At the ML-r2SCAN+U and HSE06 level, MgVO3 (magnesium vanadium oxide) [P-1, No. 2] shows an electronic permittivity of 4.41.
At the ML-r2SCAN level, Tl3RhF6 (thallium rhodium fluoride) [C2/m, No. 12] shows an electronic permittivity of 3.60.
At the ML-r2SCAN level, Sr4ZrAl2P6O24 [P21/c] shows an electronic permittivity of 2.78.
According to ML-HSE06, Ca2MgMoN4 (calcium magnesium molybdenum nitride) [Pmn21, No. 31] has an electronic permittivity of 4.73.
According to ML-r2SCAN, Li6O(SeO3)2 [R-3m] has an electronic permittivity by r2SCAN of 2.78.
According to ML-r2SCAN, Na2Sn2S9 (sodium tin sulfide) [Ama2, No. 40] has an electronic permittivity by r2SCAN of 5.22.
At the ML-r2SCAN level, Sr4Nb2Cr2Ru2O15 [Cmcm, No. 63] shows an electronic permittivity by r2SCAN of 7.83.
According to ML-r2SCAN and r2SCAN+rVV10, K4CdBr6 [R-3c] has an electronic permittivity of 2.87.
According to ML-r2SCAN+U and HSE06, NiAl2O3(O2) [P21/c] has an electronic permittivity of 5.29.
According to ML-r2SCAN, MgCd3S4 [Pmn21] has an electronic permittivity by r2SCAN of 4.89.
According to ML-r2SCAN and r2SCAN+rVV10, K3BSe3 [P21/m, No. 11] has an electronic permittivity of 3.51.
According to ML-r2SCAN, Li2SeO4 [P4122, No. 91] has an electronic permittivity of 2.82.